Machine-learning estimates, not calculations

[ML-r2SCAN+rVV10] cubic Pt (100)/cubic CdO (100) interface (remark: this method failed a lab check: work of separation): work of separation W_sep = 1.7 J/m2
[ML-r2SCAN+rVV10] cubic TbZn (100)/orthorhombic K2Se3 (010) interface (remark: this method failed a lab check: work of separation): work of separation W_sep = 2.9 J/m2
[ML-r2SCAN+rVV10] P6/mmm YbSi2(10-11) on Pmmn RuB2(110): work of separation W_sep = 2.5 J/m2
[ML-r2SCAN+rVV10] cubic NdB6 (111)/orthorhombic Cs2P3 (001) interface (remark: this method failed a lab check: work of separation): work of separation W_sep = 0.3 J/m2
[ML-r2SCAN+rVV10] tetragonal MnPt (101)/trigonal MgO2H2 (0001) interface (remark: this method failed a lab check: work of separation): work of separation W_sep = 0.5 J/m2
[ML-r2SCAN+rVV10] hexagonal Sc5Ge3 (10-11)/orthorhombic Ti6Ge5 (011) interface: work of separation W_sep = 3.2 J/m2
[ML-r2SCAN+rVV10] cubic FeNi3 (100)/orthorhombic Ca2Sn (100) interface (remark: this method failed a lab check: work of separation): work of separation W_sep = 1.9 J/m2
[ML-r2SCAN+rVV10] cubic Ta (110)/orthorhombic SrSi6N8 (010) interface (remark: this method failed a lab check: work of separation): work of separation W_sep = 3.5 J/m2
[ML-r2SCAN+rVV10] cubic BaNbO3 (110)/monoclinic Nb6C5 (021) interface: work of separation W_sep = 1.7 J/m2
[ML-r2SCAN+rVV10] P63/mmc GaSe(0001) on Cccm SrGa2Te4(010): work of separation W_sep = 0.3 J/m2
[ML-r2SCAN+rVV10] Fm-3m LaH2(111) on P63/mmc Ti3SiC2(0001): work of separation W_sep = 2.6 J/m2
[ML-r2SCAN+rVV10] monoclinic Gd3BiO3 (100)/orthorhombic Ag2SO4 (011) interface: work of separation W_sep = 1.7 J/m2